Surrogate-model predictions

ML-estimated DFT-HSE06 predicts that W migration by the interstitial mechanism in TiO2 (I41/amd) (anatase, charge +2) has a migration barrier of 1.83 eV. ML-predicted DFT-HSE06 predicts that S hopping between interstitial positions in tetragonal ZrO2 (neutral charge state) has a migration barrier of 0.93 eV. ML-predicted DFT-r2SCAN gives Au hopping between interstitial positions in cuprite Cu2O (1- charge state) a migration barrier of 0.51 eV. ML-predicted DFT-r2SCAN predicts that Pt hopping between interstitial positions in rock-salt MgO (1+ charge state) has a migration barrier of 0.69 eV. ML-DFT-HSE06 gives Mo hopping between interstitial positions in wurtzite ZnO (2+ charge state) a migration barrier of 1.17 eV. estimated DFT-r2SCAN gives Ta hopping between interstitial positions in tetragonal SrTiO3 (2+ charge state) a migration barrier of 2.04 eV. surrogate DFT-r2SCAN predicts that the S–vacancy pair moving on the Si sublattice in 4H-SiC (neutral charge state) has a migration barrier of 5.21 eV. ML-estimated DFT-HSE06 predicts that S hopping between interstitial positions in zircon-type ZrSiO4 (2- charge state) has a migration barrier of 0.34 eV. ML-predicted DFT-r2SCAN gives the N–vacancy pair moving on the F sublattice in fluorite-type CaF2 (1- charge state) a migration barrier of 1.46 eV. ML-DFT-r2SCAN gives Lu hopping between interstitial positions in α-quartz GeO2 (3+ charge state) a migration barrier of 0.62 eV. ML-estimated DFT-r2SCAN gives H hopping between interstitial positions in bixbyite In2O3 (1+ charge state) a migration barrier of 0.98 eV. ML-predicted DFT-HSE06 predicts that the Cd–vacancy pair moving on the Al sublattice in wurtzite AlN (4- charge state) has a migration barrier of 2.42 eV. ML-DFT-r2SCAN predicts that Pd hopping between interstitial positions in orthorhombic Si2N2O (2+ charge state) has a migration barrier of 0.56 eV. estimated DFT-HSE06 gives the Sb–vacancy pair moving on the Al sublattice in corundum Al2O3 (1- charge state) a migration barrier of 2.59 eV. ML-predicted DFT-r2SCAN predicts that the Mn–vacancy pair moving on the C sublattice in rock-salt TaC has a migration barrier of 4.12 eV. ML-estimated DFT-HSE06 predicts that P hopping between interstitial positions in wurtzite GaN (1+ charge state) has a migration barrier of 1.29 eV.